Crystal  Functional  ΔG_seg at grain boundaries [eV]
Ti in the Ru matrix (T = 600 K)  ML-r2SCAN  -0.28
Se in Cu at 500 K  ML-r2SCAN  -0.83